Formula, Space group, Method, Result
Al0.1875Ga0.8125P0.875Sb0.125/Si0.875Ge0.125 on GaAs(110), -, ML-HSE06 + SOC, estimated second layer's gap 0.89 eV
Co3Ga3Ge2As, "Fdd2, orthorhombic", ML-r²SCAN+rVV10, magnetisation 0.035 T
CsHPtOCl4, "P2_1, monoclinic", ML-r2SCAN, largest harvesting figure 0.29 GPa
BaYIO6, "P-31c, trigonal", ML-r2SCAN, volume 16.7 Å³ per atom